A neutral O vacancy in U4V3Si3Ir2O27 in P-1 (O-rich) was studied in ML-r²SCAN+U, where its formation enthalpy equals 3.14 eV.
Within ML-DFT (r2SCAN), a neutral cobalt vacancy defect in CoTa$_3$C$_4$ in #221 (Co-rich chemical potentials) is found to have a formation enthalpy of 0.62 eV.
Within ML-r²SCAN+rVV10, amorphous Al54Ti38W8 oxide (remark: a learned potential made the glass) is found to have a mass per unit volume of 3.94 g cm⁻³.
Within ML-DFT (r2SCAN), CoPt on amorphous HfO2 with 7 O/nm² between them (remark: a learned potential made the glass) is found to have a work of adhesion W$_{ad}$ for rigid separation of 2.48 J m⁻².